Estimates for ideal, clean interfaces

crystal & functional & remark & result \\
\hline
CuPd(110) on a calcium molybdate (001) (scheelite structure) substrate & ML-predicted r²SCAN+rVV10 & this method failed a lab check: a work of adhesion's change between two substrates & ideal work of separation (W_sep) 0.74 J m⁻² \\
Cu3Sn(100)/cobalt aluminide (111) & ML-predicted r²SCAN+rVV10 & - & separation work 3.43 J m⁻² \\
Zr3O(10-11)/zinc oxide (11-20) & ML-predicted r²SCAN+rVV10 & this method failed a lab check: work of separation & separation work 3.65 J m⁻² \\
P42/mnm TaO2(110) on Pm-3m TaIr3(100) & ML-predicted r²SCAN+rVV10 & - & separation work 2.87 J m⁻² \\
Pm-3m FeNi3(110) on P4/mmm MnPt(110) & ML-predicted r²SCAN+rVV10 & - & separation work 3.92 J m⁻² \\
YPt3(100)/cubic zinc sulfide (110) & ML-predicted r²SCAN+rVV10 & this method failed a lab check: work of separation & separation work 1.67 J m⁻² \\
dysprosium dihydride (111)/vanadium(111) & ML-predicted r²SCAN+rVV10 & - & separation work 2.56 J m⁻² \\
copper monotelluride (001)/Hf3Te2(001) & ML-predicted r²SCAN+rVV10 & - & separation work 0.32 J m⁻² \\